Estimates, from a fitted model

Columns: ML-estimated formation enthalpy [eV/atom]; ML-estimated total thermal conductivity [W m⁻¹ K⁻¹]; ML-estimated average volume per atom [Å³]; ML-estimated Debye θ [kelvins]
Y6NiGe2S14 is -1.70 1.37 21 330
ZrBr4 is -1.58 0.93 33 130
Y2InN3 is -1.30 4.99 14.4 460
TiCu2 (#194) is -0.12 27.4 13.4 370
Zr3Ge is -0.62 9.5 21 280
YbNdSnO5 is -3.16 2.99 13.5 420
Pd2AsGa is -0.52 11.3 15.8 220
CaAlSnO4F is -3.01 4.11 12.2 510
CeEuTiWO8 is -3.21 2.61 12.9 380
VRh2 is -0.32 22.6 13.6 420
CuP is -0.13 18.0 15.1 350
Cs0.8K0.2Br is -2.09 0.68 40 140
La2.7Y0.3GaO6 is -3.44 2.39 15.8 390
CdKBrO is -1.57 1.92 22 220
S0.91Se0.09 is -0.02 1.64 26 180
Ag2PbO3 is -0.53 1.49 15.2 180
Ta2Te2O7 is -2.15 2.59 14.4 310
Al2SnO4 (#1) is -2.80 4.17 13.5 410
Al6O is -0.58 13.1 17.4 520
Mg5Nb4O15 is -3.02 3.01 11.3 560
Mg2AsHO5 is -2.26 4.56 10.6 550
NiRh3 is 0.00 95 13.2 460
YPd is -0.86 47.6 22 240
NiSiS3 is -0.69 4.91 18.2 290